Surrogate-model predictions

- bixbyite In2O3 in Ia-3, complex of the Mo_In substitutional defect and Ta occupying one In site at nearest-neighbour separation: estimated HSE06 (remark: shallow levels aren't counted) location of ε(+5/+4) above the valence band edge 1.06 eV
- wurtzite BeO, Li on Be's site next to P on O's site: surrogate HSE06 (remark: shallow levels aren't counted) position of the +2/+1 level above the VBM 2.14 eV